Formula; Space group; Method; Reflectance (550 nm) [%]
rhombohedral Ba2La5; #166; ML-r²SCAN; 66.6
orthorhombic Zn3Ag2Au3; #71; ML-r²SCAN; 73.3
DyRh3Si2; P6/mmm; ML-r²SCAN; 61.2
tetragonal Mg3Ta12CrSbP2; #99; ML-r²SCAN; 53.8
orthorhombic Y2OsPtGe4; #38; ML-r²SCAN; 45.4
hexagonal Ca3Pd2In3Ge; #189; ML-r²SCAN; 57.0
trigonal Sr2In6NiPd3; #147; ML-r²SCAN; 62.0
tetragonal SrPd2Mg2; #139; ML-r²SCAN; 65.5
tetragonal SrPtSi3; #107; ML-r²SCAN; 43.6
tetragonal CaMoPF; #129; ML-r²SCAN; 43.3
tetragonal Sr4Co3Zn16; #123; ML-r²SCAN; 58.6
cubic NbNi4Au; #216; ML-r²SCAN; 59.1